Mg18In7Ga7As4Se33 (P2) by ML-r²SCAN+rVV10 and r²SCAN → conduction-band polaron mass 0.20 m_e
K3ZnH5 (I4/mcm) by ML-r2SCAN → conduction-band polaron mass 2.5 m_e
Ga2HfTaN5 (Pca21) by ML-r2SCAN → conduction-band polaron mass 0.7 m_e
Hf5H20C28N4O5 (R3) by ML-r2SCAN → conduction-band polaron mass 8 m_e
Ga2Se2S (Cc) by ML-r2SCAN → conduction-band polaron mass 0.23 m_e
SrIF (P4/nmm) by ML-r²SCAN+rVV10 and r²SCAN → conduction-band polaron mass 1.1 m_e
Sc2HfTe5 (Pnma) by ML-r2SCAN → conduction-band polaron mass 0.9 m_e
BaSr2MgGe2O8 (P-3m1) by ML-r2SCAN → conduction-band polaron mass 0.6 m_e